# Output of a DFT surrogate for real and hypothetical materials

cubic NaBa2OsO6 (space group #225); ML-r2SCAN; shear modulus 48.6 GPa